Output of a DFT surrogate for real and hypothetical materials

crystal & space group & method & electron effective mass [m_e] \\
\hline
K$_4$Rb$_8$LaDy$_3$F$_{24}$ & Cm, no. 8 & ML-r2SCAN meta-GGA & 0.6 \\
C$_7$H$_5$Br$_2$NO$_2$ & P-1, no. 2 & ML-r²SCAN+rVV10 & 6 \\
Sr2ScAsO6 & C2/m & ML-r2SCAN meta-GGA & 0.7 \\
AsPO$_4$ & Cmcm, no. 63 & ML-r2SCAN meta-GGA & 1.1 \\
Mg$_2$Ni$_3$O$_5$ & Fm-3m, no. 225 & ML-HSE06 with spin-orbit coupling where it matters, over all directions & 1.5 \\
C11H15P5OSe2 & P-1 & ML-r²SCAN+rVV10 & 3 \\
Sn$_{19}$H$_{15}$OP & P-1, no. 2 & ML-r²SCAN+rVV10 & 0.5 \\
Ca$_6$Si$_2$O & P2$_1$/c, no. 14 & ML-r2SCAN meta-GGA & 0.4 \\
Cs3TiCl6 & C2/m & ML-r²SCAN+rVV10 & 11 \\
SrZnAl$_2$S$_5$ & P2$_1$, no. 4 & ML-r2SCAN meta-GGA & 0.5 \\
Pb$_7$V$_4$O$_8$F$_{18}$ & P2$_1$/c, no. 14 & ML-r2SCAN meta-GGA & 21 \\
W3PoTe12O48 & P1 & ML-r2SCAN meta-GGA & 0.7 \\
C$_{10}$H$_{14}$ClN$_3$O$_2$ & Cc, no. 9 & ML-r²SCAN+rVV10 & 7 \\
La$_2$VInO$_7$ & P2/m, no. 10 & ML-r²SCAN+rVV10 & 5 \\
LiYW2O8 & Ccce & ML-r2SCAN meta-GGA & 2.7 \\
LiCuAl$_2$S$_4$ & P2$_1$, no. 4 & ML-r2SCAN meta-GGA & 0.3 \\
Re$_3$MoSe$_4$S$_4$ & P3m1, no. 156 & ML-r²SCAN+rVV10 & 0.7 \\
Cs$_2$Te & P4$_2$/mnm, no. 136 & ML-r2SCAN meta-GGA & 0.3 \\
Na$_2$Tl(CO$_3$)(PO$_4$) & P2$_1$/m, no. 11 & ML-r2SCAN meta-GGA & 0.8 \\
RbSr3TiSbO11 & Cmm2 & ML-r2SCAN meta-GGA & 1.2 \\
Na4Zr2UTiN8 & C2 & ML-r2SCAN meta-GGA & 8 \\
Cs$_3$La$_4$Mn$_4$AgO$_{16}$ & Pbcm, no. 57 & ML-r²SCAN+U & 1.1 \\
Cs$_2$KI$_3$ & I4$_1$md, no. 109 & ML-r²SCAN+rVV10 & 0.4 \\
Na$_2$SGe$_4$ & Ima2, no. 46 & ML-r2SCAN meta-GGA & 0.3 \\